Properties predicted by machine learning for known or invented materials.

When a cubic TbAs(100)/tetragonal MgSb2O6(100) junction is calculated with ML-r2SCAN+rVV10, the d_min (film–substrate) is 2.1 Å.